Estimated by a model fitted to DFT

ML-HSE06 hybrid DFT run on monoclinic HfO2 (P21/c), F on O's site next to interstitial Li (remark: shallow levels aren't counted) finished: E(2+/0) - E_VBM = 5.02 eV
ML-estimated HSE06 hybrid DFT run on 4H-SiC, tin atom occupying a silicon lattice site next to a titanium atom occupying a silicon lattice site (remark: shallow levels aren't counted) finished: E(0/-) - E_VBM = 3.02 eV
ML-estimated HSE06 hybrid DFT run on GaN, calcium atom occupying a gallium lattice site next to the vanadium interstitial (remark: shallow levels aren't counted) finished: E(+/0) - E_VBM = 2.61 eV
estimated HSE06 hybrid DFT run on α-Al2O3 (R-3c), cadmium atom occupying an aluminum lattice site next to a silicon atom occupying an oxygen lattice site (remark: shallow levels aren't counted) finished: E(3+/+) - E_VBM = 3.05 eV
ML-predicted HSE06 hybrid DFT run on C (Fd-3m), substitutional selenium impurity next to a substitutional silicon impurity (remark: shallow levels aren't counted) finished: E(+/0) - E_VBM = 3.26 eV